Estimates, from a fitted model

Columns: ML-estimated band gap energy [eV]; ML-estimated melting point T_m [K]; ML-estimated rigidity [GPa]
P42/nmc Zr0.94Ti0.06O2 is 4.72 2350 79
BiKS2O8 is 4.07 980 23.9
P-3m1 Cr2MgSrO8 is 2.39 1311 30.4
HgSc2S4 is 1.68 1628 26.3
K4Ba2I5O10 is 3.24 982 12.1
Fe2SO6 is 2.37 1172 48.4
Fe3(InO4)2(OH)5·2H2O is 1.97 759 31.5
CuLi2Ge3S8 is 2.40 944 17.6
Zr2Ca2P2S3 is 1.09 1836 39.0
Mn2.8Zn0.2O4 is 2.28 1744 56
R3 Co2.29Sc0.71SbO6 is 2.48 1901 74
AgB3P2S10 is 2.77 785 12.3
RbCd4In5Se11.5Te0.5 is 1.72 1131 13.3
In1.94Cu0.06Se2.9 is 1.54 1143 14.4
Al0.48Ga0.52As0.559Sb0.441 is 1.39 1228 37.7
Sb0.3Bi0.7I is 0.46 616 7.7
P1 K0.99Na0.01Se2As is 1.75 711 8.3
YKSiTe4 is 1.56 1109 10.6
Sr0.8Ba0.2Mg2Sb2 is 1.20 1481 27.2
Na2Hg0.7Cd0.3PtS4 is 1.74 977 18.2
V2NaBr3O13 is 2.46 583 17.0
TiSe0.1O1.9 is 2.36 1812 72
GeSiS3 is 2.71 877 14.0
Lu0.52Sc0.48FeO3 is 1.78 1958 82
rubidium calcium chloride (P63/mmc) is 7.81 1011 11.6
SnZr0.4Ti0.6Se3 is 0.72 1140 18.7
Mn0.03Co0.97GeO3 is 3.16 1587 59
Fe0.05Co0.95Ta2S5.85N0.1 is 0.94 1408 28.0
Sn2GeAs4S10 is 2.13 734 12.7
CdCs4Br6 is 4.80 844 6.3
potassium thiogallate is 3.65 1174 14.3
Ga1.87Fe0.13O3 is 4.04 1848 78